Estimates from a network trained on simulations for materials that may not exist (not simulated directly).

We ran ML-r²SCAN on CaZnGeO4 in P4122, no. 91 and found that its static dielectric constant is 11.
When the (110) surface plane of Hg2GeTe4 in P-42c, no. 112 is calculated with ML-r²SCAN+rVV10, the γ_surf is 0.3 J m-2.
We ran ML-r²SCAN on PbSi2O6 in P-31m, no. 162 (remark: without LO-TO splitting) and found that its highest Γ-point phonon frequency is 816 cm^-1.
We ran ML-r²SCAN on FeCoIrNi in C2, no. 5 and found that its plasma frequency is 4.3 eV.
When Sr6SiHg2B12O28 in R3m, no. 160 is calculated with ML-HSE06, the estimated energy band gap is 4.1 eV.
When C8H12FN7O3 in P-1, no. 2 is calculated with ML-r²SCAN+rVV10, the heat of formation is -0.4 eV atom⁻¹.
When amorphous Ge23Te62Se15 is calculated with ML-r²SCAN+D3 (remark: a learned potential made the glass), the estimated band gap (tail states excluded) is 1.0 eV.
When PtSn on Ga2AsP(110) is calculated with ML-r²SCAN with HSE06 band edges (remark: this method failed a lab check), the Φ_Bn is 1.2 eV.
We ran ML-DD-RSH-CAM on a vacant Ba site (VBa) in Ba2Sc2(In2O5)(InO3)2 in C2/c, no. 15 (remark: further charges may be stable) and found that its (0/1-) acceptor level above the valence band is 1.6 eV.
We ran ML-r²SCAN+rVV10 on Rb2YNpS4 in P2/m, no. 10 and found that its effective mass of holes is 1.2 mₑ.
We ran ML-r²SCAN+rVV10 on melt-quenched amorphous Si0.94Zr0.06O0.839N0.774 (remark: a learned potential made the glass) and found that its ΔE_f is -2.0 eV atom⁻¹.
We ran ML-r²SCAN+rVV10 on melt-quenched amorphous 75TiO2·25ZrO2 (remark: a learned potential made the glass) and found that its mass density (ρ) is 4.4 g/cm^3.
When ordered Ba0.375Sr0.125Ca0.5O in R-3m, no. 166 is calculated with ML-r²SCAN, the mean κ_lat at 300 K with no phonon–isotope scattering (r2SCAN phonon BTE) is 2.6 W/m·K.
When cadmium gallium selenide in I-4, no. 82 is calculated with ML-HSEsol, the estimated energy band gap is 2.4 eV.
We ran ML-r²SCAN, quasi-harmonic to first order on LiTb4Al6Re3IrRu6 in I-4, no. 82 and found that its direction-averaged linear expansion coefficient α_L(300 K) computed with the r2SCAN functional is 7 ppm/°C.
When Cs2Y4Al2Ga2O13 in P21/c, no. 14 is calculated with ML-r²SCAN, the heat of formation is -3.1 eV atom⁻¹.
We ran ML-r²SCAN+rVV10 with HSE06 band edges on the Rh(001)–YTaO4(010) interface and found that its Φ_Bn is 1.6 eV.
When a neutral N vacancy in Sc3Hf4TiN8 in R-3m (N-rich) is calculated with ML-r²SCAN, the defect formation energy is 4.1 eV.
We ran ML-HSE06 on a learned potential's paths on diffusion of interstitial H in FrHS2O7 in P-1, no. 2 (ion charge: 1, path: the easiest) and found that its activation energy for migration is 0.4 eV.
When ordered ScIn0.5Ga1.5Ag3Te3Se3 in Pm, no. 6 is calculated with ML-HSE06, the ion-clamped dielectric constant is 7.6.
We ran ML-r²SCAN on a Be/amorphous ZrO2 gate stack (remark: a learned potential made the glass; this method failed a lab check) and found that its effective gate work function φ_m,eff is 3.7 eV.
When La2CrVO8 in F222, no. 22 is calculated with ML-HSE06, the ion-clamped dielectric constant is 3.8.
When AgC2N5 in P21/c, no. 14 is calculated with ML-r²SCAN, the r2SCAN-calculated ε_inf is 3.4.
When the junction between SrHfO3 and CaSnO3 on KTaO3(001) is calculated with an ML model of a dielectric-dependent hybrid + SOC (remark: this method failed a lab check), the E_v(SrHfO3) - E_v(CaSnO3) is 0.3 eV.
When Sb2As4Pb3O18 in I4, no. 79 is calculated with ML-r²SCAN, the r2SCAN-calculated ε_inf is 4.0.
When GdIn3O6 in C2 (at 300 K) is calculated with ML-r²SCAN+U, the κ_lat without phonon-isotope scattering is 9 W/m·K.
We ran ML-r²SCAN with HSE06 band edges on substitutional Ge on the Sb site (GeSb) in half-Heusler YNiSb (remark: further charges may be stable) and found that its (0/1-) acceptor level above the valence band is 0.0 eV.
We ran ML-r²SCAN+U on Bi2ZnMnO6 in R3 and found that its α_V/3 at 300 K is 10 ppm/°C.
When Ca5P3O12F(0001) with a MoB2(10-14) overlayer is calculated with ML-r²SCAN+rVV10 with HSE06 band edges (remark: this method failed a lab check), the Φ_Bn is 3.6 eV.
When Pb16RhLa15O48 in I4mm is calculated with ML-HSE06, the estimated energy band gap is 1.2 eV.
When a Mo(111) contact to ML MoTe2 is calculated with ML-r²SCAN+rVV10 with HSE06 band edges (remark: this method failed a lab check), the Φ_Bn is 0.6 eV.
We ran ML-r²SCAN+rVV10 on Sr12TeP6S2 in Fd-3m, no. 227 (temp. 300 K) and found that its κ_lat without phonon-isotope scattering is 2.2 W/m·K.